{"formula": "C20H20F6O4AsSe8", "sg": "P-1, No. 2", "xc": "ML-r2SCAN+rVV10", "plasma energy [eV]": 0.81}
{"formula": "ordered Ga0.2Al0.8P", "sg": "Imm2, No. 44", "xc": "ML-r²SCAN", "estimated energy gap [eV]": 1.90}
{"formula": "HfOS", "sg": "P213, No. 198", "case": "sulfur-on-oxygen antisite defect, at the allowed chemical potentials that minimize its formation energy", "xc": "ML-r2SCAN with HSE06 band edges", "remark": "further charges may be stable", "defect formation energy with EF halfway between the VBM and CBM [eV]": 1.62}
{"formula": "AlGaN2(10-10) with a VPd3 overlayer", "xc": "ML-r²SCAN", "interface energy E_int [J/m2]": 1.50}